The numbers that follow are not calculations or measurements: all are machine-learned estimates of what the specified method would give. Some random noise has been added.

The ML-r²SCAN prediction for the relaxed separation work of the Ru(0001)/SrF₂(110) junction incorporating Al at an areal density of 8.5 nm^-2 (remark: not checked against measurements) is about 0.45 J/m^2.
The value we adopt for the ML-r²SCAN interfacial work of separation of the Cd(0001)/B-terminated NbB₂(0001) interface with 5.2 atoms of C per square nanometre (remark: not checked against measurements) is 0.17 J/m^2.
System: Rh(001) on ZnAl₂O₄(001) with H at a coverage of 1/3 ML where the two meet (remark: not checked against measurements); functional: ML-r²SCAN; work of separation (relaxed separated slabs minus the joined interface, per unit area, with the impurity on its preferred side): 0.9 J/m^2.
Modelling the Sb(0001)/TaN-terminated Ta₂N(1̄21̄1) boundary decorated with 0.86 ML of O (remark: not checked against measurements) with ML-r²SCAN, one finds that the relaxed film-substrate work of separation is 0.5 J/m^2.
ML-r²SCAN predicts the relaxed adhesion energy (work per area to split the interface, minimized over which surface keeps the impurity) for Au(001) on NaF(001) with Cl at an areal density of 10.5 nm^-2 trapped beneath the film (remark: not checked against measurements) to be 0.0 J/m^2.
The short answer is that the ML-r2SCAN+rVV10 relaxed separation energy per unit area for the Rh(111)-on-IrO₂(110) interface carrying a sheet density of 1.7e14 C atoms per cm² (remark: this method has passed no lab check, and failed one on pairs that react) is 2.7 J/m^2.
This section concerns rutile-type TiO₂(101) covered first with B at 0.87 monolayer coverage and then with Re(0001) (remark: not checked against measurements), whose relaxed work of separation (cost per unit area of detaching the film, with the impurity on the more favourable face) in ML-r²SCAN is about 1.3 J/m^2.
For the relaxed film-substrate work of separation for Ru(0001) in contact with B-terminated ZrB₂(0001) across an interface containing 2.6 atoms/nm² of B (remark: not checked against measurements), the ML-r²SCAN value is 3.6 J/m^2.
